Surrogate-model predictions

[estimated r2SCAN] tetragonal ZrO2, W in interstitial configuration in the 0 charge state: diffusion barrier = 1.82 eV
[estimated HSE06] 4H-SiC, vacancy-assisted Ta on Si sites (with V_Si) in the -2 charge state: migration barrier = 3.43 eV